Learned estimates of DFT results for known or invented materials (not first-principles results):

With ML-DFT (r2SCAN), we obtain for a dilute Mo dopant in Rh (space group P6/mmm) a heat of solution with respect to the pure elemental solute of -1.00 eV.
Calculations on amorphous Sb41S22Se37 with ML-r2SCAN with HSE06's shift (remark: a learned potential made the glass; this method failed a lab check) yield a predicted Eg (Tauc) of 1.47 eV.
With ML-DFT (r2SCAN), we obtain for crystalline HfYN2/a-HfO2, interfacial oxygen 4.5 nm⁻² (remark: a learned potential made the glass) an unrelaxed work of separation of 4.79 J/m^2.
Calculations on P213 RhSi(110) on P212121 ZnO2H2(001) with ML-r2SCAN+rVV10 with HSE06 band edges (remark: this method failed a lab check) yield a Schottky barrier height for electrons of 1.27 eV.
Calculations on amorphous Te69Ti31 oxide with ML-r2SCAN+rVV10 (remark: a learned potential made the glass) yield a gravimetric density of 5.09 g/cm³.
Calculations on the (01-12) surface of FePo2 (space group P-3m1) with ML-r2SCAN+rVV10 yield a surface formation energy of 0.36 J/m^2.
Calculations on Mg2CuFeO3S (space group P4/nmm) with ML-DFT (r2SCAN) (remark: without LO-TO splitting) yield a highest phonon wavenumber at q = 0 (without LO–TO splitting) of 681 1/cm.
With ML-r2SCAN+rVV10, we obtain for glassy Hf25.4Nb4.9Al2.6O67.1 (remark: a learned potential made the glass) a Young's modulus of 141 GPa.